Output of a DFT surrogate for known or invented materials (not first-principles results).

## rhombohedral Y2ZnGa2Pd (R-3m)
ML-r²SCAN results
elastic stiffness C12: 63 GPa

## tetragonal YHf4Rh5 (P4/mmm)
ML-r²SCAN results
elastic stiffness C12: 146 GPa

## cubic Mn7NbCr14Ga10Co4 (F-43m)
ML-r²SCAN results
elastic stiffness C12: 71 GPa

## Co2RhIr (P4mm)
ML-r²SCAN results
elastic stiffness C12: 121 GPa